# Values estimated by a neural network for real and hypothetical materials

[ML-r²SCAN] rhombohedral Pt₈PdCa₃ in #166, neutral V_{Pd}, Pd-rich: formation energy = 1.40 eV